GaNa3K6Sb4 (space group No. 194) by ML-r2SCAN+rVV10 shifted to the HSE06 gap => direct absorption coefficient at 589 nm 13.6 per μm
Mg5InSb4 (space group P2/m) by ML-r2SCAN meta-GGA => C13 28 GPa
Co3NiAgO8 (space group No. 166) by ML-r2SCAN+U => E(next same-spin CB) − E(lowest CB) 0.11 eV
SnZrRh2O6 (space group No. 146) by ML-r2SCAN+U => arithmetic mean of the phonon frequencies 353 1/cm
La3Nb3N8 (space group Pmm2) by ML-r2SCAN meta-GGA => energy of cohesion 6.43 eV atom⁻¹
Al2HfBaO6 (space group No. 21) by ML-r2SCAN meta-GGA => estimated slope of Eg versus the natural logarithm of volume -3.77 eV
FeAlTeO6 (space group No. 5) by ML-r2SCAN meta-GGA => frequency of the highest phonon mode 785 1/cm
Fm-3m Ir(111) on I41/amd Mg2NF(001) by ML-r2SCAN+rVV10 => shortest interatomic distance across the interface 2.17 Å
BaBAsSe (space group No. 160), point defect As_Se, in the growth that favours it most by ML-r2SCAN with HSE06 band edges (remark: further charges may be stable) => formation energy (charge 0, Fermi level at VBM) 0.98 eV
BiSnF7 (space group No. 4) by ML-r2SCAN meta-GGA => CB1–CB2 separation 0.52 eV
NaCuMnTe2 (space group P-4m2) by ML-r2SCAN+rVV10 => effective mass of electrons along the crystallographic c axis 2.57 m₀
Pd17Ge15 (space group Pm-3m) by ML-r2SCAN meta-GGA => mass-specific isochoric heat capacity at 298 K 0.265 kJ/(kg K)